Estimates for ideal, clean interfaces

[ML-predicted r²SCAN+rVV10] cubic Cu(111) grown on rhombohedral KHoS₂(0001) (remark: this method failed a lab check: work of separation): ideal work of separation (W_sep) = 0.34 J/m²
[ML-predicted r²SCAN+rVV10] cubic Bi₂Ru₂O₇(100) grown on orthorhombic Nb₂B₃(010): ideal work of separation (W_sep) = 3.43 J/m²
[ML-predicted r²SCAN+rVV10] P42/mnm IrO2(110) on P-3m1 SrMg2As2(0001) (remark: this method failed a lab check: work of separation): ideal work of separation (W_sep) = 1.97 J/m²
[ML-predicted r²SCAN+rVV10] Pm-3m HfIr3(100) on Fdd2 Ag2O3(010) (remark: this method failed a lab check: work of separation): ideal work of separation (W_sep) = 7.5 J/m²
[ML-predicted r²SCAN+rVV10] cubic LiZnN(100) grown on orthorhombic AgCd₂GaS₄(100): ideal work of separation (W_sep) = 0.82 J/m²
[ML-predicted r²SCAN+rVV10] P63/mmc NiAs(10-10) on Pm-3m YPt3(111): ideal work of separation (W_sep) = 2.59 J/m²
[ML-predicted r²SCAN+rVV10] cubic TbMg(100) grown on hexagonal Zr₅Si₃(101̄0): ideal work of separation (W_sep) = 2.8 J/m²
[ML-predicted r²SCAN+rVV10] orthorhombic BaCl₂(001) grown on orthorhombic SrIn₂O₄(001): ideal work of separation (W_sep) = 0.73 J/m²
[ML-predicted r²SCAN+rVV10] P6/mmm ScB2(10-11) on I4/mcm Hf2Si(211): ideal work of separation (W_sep) = 3.46 J/m²
[ML-predicted r²SCAN+rVV10] Al-terminated Ta₂AlC(0001)/Co(0001) interface (remark: this method has passed no lab check, and failed one on pairs that react): separation work = 3.9 J/m²
[ML-predicted r²SCAN+rVV10] monoclinic SrAl₄O₇(001) grown on hexagonal LiO(101̄2): ideal work of separation (W_sep) = 1.15 J/m²
[ML-predicted r²SCAN+rVV10] monoclinic NbSb₂(001) grown on hexagonal PtSn(101̄0): ideal work of separation (W_sep) = 2 J/m²
[ML-predicted r²SCAN+rVV10] hexagonal MgB₂(101̄1) grown on hexagonal NiSb(101̄0): ideal work of separation (W_sep) = 1.31 J/m²
[ML-predicted r²SCAN+rVV10] F-43m GaAs(100) on F-43m InP(100): ideal work of separation (W_sep) = 2.37 J/m²
[ML-predicted r²SCAN+rVV10] Cmcm ScGe(010) on I41md TaAs(001): ideal work of separation (W_sep) = 3.26 J/m²
[ML-predicted r²SCAN+rVV10] Fm-3m NbC(100) on Fm-3m YSe(100): ideal work of separation (W_sep) = 1.33 J/m²
[ML-predicted r²SCAN+rVV10] orthorhombic BaAg₂(112) grown on tetragonal TaMoN(001): ideal work of separation (W_sep) = 1.19 J/m²
[ML-predicted r²SCAN+rVV10] monoclinic Pt₃Si(110) grown on cubic RuTe₂(100) (remark: this method failed a lab check: work of separation): ideal work of separation (W_sep) = 1.64 J/m²
[ML-predicted r²SCAN+rVV10] cubic TiIr₃(111) grown on cubic CuCl(110) (remark: this method failed a lab check: work of separation): ideal work of separation (W_sep) = 1.68 J/m²
[ML-predicted r²SCAN+rVV10] P21/c Co2Al9(001) on Pm-3m NiAl(110): ideal work of separation (W_sep) = 3.03 J/m²
[ML-predicted r²SCAN+rVV10] P3121 B2O3(01-11) on I41/amd NbBO4(110): ideal work of separation (W_sep) = 0.39 J/m²
[ML-predicted r²SCAN+rVV10] monoclinic TaSb₂(101̄) grown on trigonal Ge₂Sb₂Te₅(0001) (remark: this method failed a lab check: work of separation): ideal work of separation (W_sep) = 0.33 J/m²
[ML-predicted r²SCAN+rVV10] hexagonal Ni₃N(0001) grown on cubic NbC(100): ideal work of separation (W_sep) = 3.48 J/m²
[ML-predicted r²SCAN+rVV10] Pm-3m VTc(100) on I4/mcm Hf2Si(001): ideal work of separation (W_sep) = 5.59 J/m²